# Approximate values from a learned model for possibly hypothetical materials (not simulated directly)

formula	method	electron barrier [eV]
Pb(111) on top of MgGa2O4(001)	ML-r²SCAN+rVV10 with HSE06 band edges	1.3
Pt(111) on YOF(0001) (rhombohedral oxyfluoride structure)	ML-r²SCAN+rVV10 with HSE06 band edges	4.3
La(111) on CeO2(110) (fluorite structure)	ML-r²SCAN+rVV10 with HSE06 band edges	0.6
Na(110) on top of AlPO4(10−12)	ML-r²SCAN+rVV10 with HSE06 band edges	1.5